# Machine-learning estimates

Within ML-DFT (r2SCAN), NaPdCrF₆ (P4₂nm, tetragonal) is found to have an effective mass (holes) of 12.6 m_e.
S2Al2As3 (C2/m) was studied in ML-DFT (r2SCAN), where its effective mass (holes) equals 0.68 m_e.
BaSrNb4O12 (P4/mmm) was studied in ML-DFT (r2SCAN), where its effective mass (holes) equals 2.38 m_e.
Within ML-r2SCAN+U+rVV10, Zr₆ZnICl₁₄ (Cm, monoclinic) is found to have an effective mass (holes) of 3.7 m_e.
Within ML-DFT (r2SCAN), Li₂Tl₂NpS₄ (C2/m, monoclinic) is found to have an effective mass (holes) of 2.09 m_e.
Cs₂CaCeSe₄ (Cmce, orthorhombic) was studied in ML-r2SCAN+rVV10, where its effective mass (holes) equals 1.54 m_e.
Within ML-r2SCAN+rVV10, Sb(TeO₃)I (P2₁/c, monoclinic) is found to have an effective mass (holes) of 1.52 m_e.
BaInO₄ (P2₁/c, monoclinic) was studied in ML-DFT (r2SCAN), where its effective mass (holes) equals 6.6 m_e.
RbAgZrBr₆ (P3̄1c, trigonal) was studied in ML-r2SCAN+rVV10, where its effective mass (holes) equals 12.5 m_e.
C22H10Cl2F4 (P-1) was studied in ML-r2SCAN+rVV10, where its effective mass (holes) equals 6.0 m_e.
Li₂Sm₆Si₂S₇O₇ (P1̄, triclinic) was studied in ML-DFT (r2SCAN), where its effective mass (holes) equals 1.91 m_e.
Within ML-DFT (r2SCAN), MnC₄N₂O₇ (P1, triclinic) is found to have an effective mass (holes) of 13.3 m_e.
Within ML-DFT (r2SCAN), LiVP₂S₆ (Fdd2, orthorhombic) is found to have an effective mass (holes) of 5.7 m_e.
Within ML-DFT (r2SCAN), Al₃CO₂ (P2₁/c, monoclinic) is found to have an effective mass (holes) of 1.19 m_e.
Within ML-r2SCAN+U+rVV10, Cs₄MnSbCl₁₂ (Cm, monoclinic) is found to have an effective mass (holes) of 6.6 m_e.
Within ML-r2SCAN+rVV10, KTlSe (Pnma, orthorhombic) is found to have an effective mass (holes) of 0.96 m_e.